These calculated values have been blurred a little, so none is exact

| Formula | Space group | Case | Method | Remark | Result |
|---|---|---|---|---|---|
| baddeleyite-type HfO2 | - | Ca on the Hf sublattice next to Ca on the Hf sublattice | approximate HSE06 | - | association energy for Ca_Hf(-2) + Ca_Hf(-2) → Ca_Hf–Ca_Hf(-4) -0.51 eV |
| 4H-SiC | P63mc | 1NN complex of Si on the C sublattice with Al occupying one Si site | approximate HSE06 | Al_Si–Si_C(+4) may not be converged | +4/+1 thermodynamic level below the CBM 3.32 eV |
| monoclinic ZrO2 | P21/c | H interstitial adjacent to interstitial H | approximate HSE06 | - | binding energy with the Fermi level at the host's own trapped hole's level -0.16 eV |